crystal; symmetry; case; functional; remark; result
TaRbO3; Fd-3m; (331) facet; ML-DFT (r2SCAN); -; ionization energy 5.45 eV
GaInHgSe4; I-4; -; ML-r²SCANh; -; static permittivity 12.1
orthorhombic Sb2S3(100) covered by tetragonal V8N(100), fit 2; -; -; ML-r²SCAN+rVV10 with HSE06 band edges; this method failed a lab check; electron barrier 0.77 eV
Sr5(PO4)3Br; P63/m; at 300 K; ML-DFT (r2SCAN); -; isotopically pure lattice thermal conductivity 1.18 W/(m K)
SrSe2O5; P2_1/c; -; ML-DFT (r2SCAN); without LO-TO splitting; top optical phonon 877 cm-1
TaCoRhY; F-43m; -; ML-DFT (r2SCAN); -; estimated band gap 0.00 eV
Zr3SnC2Sb; P21/m; -; ML-DFT (r2SCAN); -; mean linear thermal expansion at 300 K 8.4 ppm/K
junction between AlAsSb (Sb fraction 0.875) and In0.5625Al0.4375As0.5625Sb0.4375, strained to GaAs (110); -; -; ML-HSE06 with spin–orbit coupling; this method failed a lab check; hole barrier from the first layer into the second 0.01 eV
LaCa12Sr4Ba3; I4/mmm; -; ML-r²SCAN+rVV10; -; energy of formation 0.05 eV/atom
amorphous Ni-Zn alloy (49 at.% Zn, balance Ni); -; -; ML-DFT (r2SCAN); a learned potential made the glass; density 8.37 g/cm³
ZnV2BaP2O9; P2_1; -; ML-hybrid DFT (HSE06); -; estimated band gap 3.02 eV
Y2AgZn16; R3m; -; ML-DFT (r2SCAN); -; bulk modulus 96 GPa
BeNa2K2P2; C2/m; (131) facet; ML-r²SCAN+rVV10; -; surface energy 0.40 J/m2
tetragonal Ba2ZnN2(110) covered by cubic ZrC(100); -; -; ML-r²SCAN+rVV10 with HSE06 band edges; this method failed a lab check; electron barrier 0.12 eV
Be(0001) on a Nb2O5(110) (B-type pentoxide type) substrate; -; -; ML-r²SCAN+rVV10 with HSE06 band edges; -; electron barrier 0.79 eV
SnCaN2; R-3m; point defect Cr_Sn; an ML model of the study of a defect (r²SCAN+rVV10, against HSE06's band edges, with one trapped carrier's self-interaction removed); further charges may be stable; defect's formation energy in mid-gap, under the growth that favours it 0.95 eV
Fe5Sr4BaO15; P4/mmm; (100) facet; ML-DFT (r2SCAN); -; surface energy 1.18 J/m2
ZrCr2 contact on Si(110), with segregated Y; -; -; ML-DFT (r2SCAN); -; interface energy -0.51 J/m²
Al0.3125Ga0.6875N/Mg0.375Cd0.125Zn0.5O on GaN(10−10); -; -; ML-HSE06 with spin–orbit coupling; this method failed a lab check; electron barrier from the first layer into the second -0.54 eV
AlAs0.625Sb0.375/Hg0.375Cd0.625S0.375Se0.625 on InP(110); -; -; ML-HSE06 with spin–orbit coupling; this method failed a lab check; hole barrier from the first layer into the second 0.61 eV
monolayer ZrSe2 on Re(10-10); -; -; ML-r²SCAN+rVV10 with HSE06 band edges; this method failed a lab check; electron barrier 0.43 eV
VSn2 contact on α-Ga2O3(0001); -; -; ML-r²SCAN with HSE06 band edges; this method failed a lab check; electron barrier 1.11 eV
MnNa8B3F24; I4/mmm; -; ML-hybrid DFT (HSE06); -; estimated band gap 2.44 eV
ordered Mg0.5Zn0.5Te; P-4m2; point defect Sb_Te; an ML model of the study of a defect (r²SCAN+rVV10, against HSE06's band edges); further charges may be stable; defect's formation energy in mid-gap, under the growth that favours it 0.74 eV